ML-r2SCAN+rVV10 predicts that tetragonal Ba3InTe4 in No. 123 has a lowest plasma frequency of 0.21 eV.

ML-r2SCAN+rVV10 gives a film of monoclinic As2Te3(001) on tetragonal Ba2HfS4(001) a shortest distance across of 2.50 Å.

ML-r2SCAN meta-GGA predicts that Ra2CaIrO6 in Fm-3m has a hydrostatic bulk modulus of 119 GPa.

ML-r2SCAN+rVV10 predicts that orthorhombic AuCuO in No. 63 has a states at Fermi level of 0.144 per eV per atom.